A fitted model's guesses (not calculations)

When largely disordered AlCa on amorphous ZrO2 is calculated with ML-DFT-r2SCAN (remark: a learned potential made the glass), the work of separation with slabs frozen at the interface geometry is 3.15 J m⁻².